However they are worded, all statements below give machine-learned estimates of the named method's results, not calculations or measurements. Some random noise has been added.

With the ML-predicted r2SCAN functional, the film-substrate work of separation (including relaxation, with the impurity remaining on the surface where it is more stable) for Ag(001) on corundum-type Al2O3(0001) with 4.1e14 B atoms per square centimetre between them (remark: not checked against measurements) works out to 1.0 J/m².
The ML-predicted r2SCAN functional places the work of separation (relaxed, with the impurity staying on whichever surface gives the lower energy) for the Ni(111)-on-ZrO2(100) (polar orthorhombic hafnia structure) interface carrying 0.40 ML of S (remark: not checked against measurements) at about 0.06 J/m2.
When anti-anatase-type Mo2N(001) coated with Cu(001), with 5.5 atoms/nm² of H at the boundary (remark: not checked against measurements) is treated with ML-predicted r2SCAN, the relaxed work of separation (cost per unit area of detaching the film, with the impurity on the more favourable face) is 2.0 J/m².
For the RuAl(110)-on-ReB2(11-20) (rhenium diboride structure) interface carrying an amount of Cl equivalent to 2/3 ML (remark: this method has passed no lab check, and failed one on pairs that react), we find the ML-predicted r2SCAN+rVV10 work of adhesion (energy per area to part the interface into relaxed surfaces, leaving the impurity where the energy is lower) to be 1.62 J/m².
When the Sn(100)-on-HfSi2(111) (C49 structure) interface carrying 2.6e14 atoms/cm² of H (remark: not checked against measurements) is treated with ML-predicted r2SCAN, the work of adhesion (energy per area to part the interface into relaxed surfaces, leaving the impurity where the energy is lower) is 0.8 J/m2.
For the Y(0001)/HfO2(210) (polar orthorhombic hafnia structure) interface with 2.6 atoms of O per square nanometre (remark: not checked against measurements), the work of adhesion (energy per area to part the interface into relaxed surfaces, leaving the impurity where the energy is lower) at the ML-predicted r2SCAN level of theory is 2.22 J/m2.
If you need the impurity-modified work of separation for Bi(0001)/Ta2C(01-12) (anti-CdI2 structure) with a sheet density of 2.9e14 Cl atoms per cm² between film and substrate (remark: this method has passed no lab check, and failed one on pairs that react), ML-predicted r2SCAN+rVV10 gives about 1.1 J/m².
Here the work of separation after relaxation for the Os(0001)-on-Ta2C(01-12) (anti-CdI2 structure) interface carrying Cl at 0.79 monolayer coverage (remark: not checked against measurements) is given by ML-predicted r2SCAN as 0.4 J/m2.
If ML-predicted r2SCAN+rVV10 is used for NiAl(110) on antifluorite-type Li2O(110) with F at 0.38 monolayer coverage trapped beneath the film (remark: this method failed a lab check: a work of adhesion's change between two substrates), the resulting work of adhesion (energy per area to part the interface into relaxed surfaces, leaving the impurity where the energy is lower) is 1.74 J/m².
Within the ML-predicted r2SCAN+rVV10 approximation, the film-substrate work of separation (including relaxation, with the impurity remaining on the surface where it is more stable) for the interface between Nb(110) and β-YF3-type YF3(010) containing 1.3e15 Zr atoms per square centimetre (remark: this method failed a lab check: a work of adhesion's change between two substrates) takes the value 0.8 J/m2.
Our ML-predicted r2SCAN+rVV10 estimate of the work of separation (relaxed, with the impurity staying on whichever surface gives the lower energy) for Tl(0001) bonded to HfO2(210) (polar orthorhombic hafnia structure) with 13.1 atoms/nm² of P in between (remark: this method failed a lab check: a work of adhesion's change between two substrates) is 0.98 J/m2.
Within ML-predicted r2SCAN+rVV10, the relaxed separation energy per unit area for Sn(100) on PtSi(111) (MnP structure) with Cl at a dose of 1.1e15 cm^-2 between them (remark: this method has passed no lab check, and failed one on pairs that react) comes to 0.69 J/m2.
Q: What is the ML-predicted r2SCAN+rVV10 relaxed separation work (lower of the values for leaving the impurity on the film or on the substrate) for a film of Ce(111) on delafossite-type PtCoO2(11-20) with B at an areal density of 10.4 nm^-2 at the interface (remark: this method has passed no lab check, and failed one on pairs that react)? A: 4.6 J/m².
This section concerns Bi(0001) in contact with B-ended aluminium diboride-type HfB2(0001) across an interface containing Mn at 4.5 atoms per nm² (remark: this method has passed no lab check, and failed one on pairs that react), whose relaxed separation work (lower of the values for leaving the impurity on the film or on the substrate) in ML-predicted r2SCAN+rVV10 is about 1.7 J/m².
Evaluating the work of separation (relaxed, with the impurity staying on whichever surface gives the lower energy) for the In(101)/Al-ended 211 MAX-type V2AlC(0001) stack with 9.3 atoms of S per square nanometre between the layers (remark: not checked against measurements) with ML-predicted r2SCAN gives 0.51 J/m².
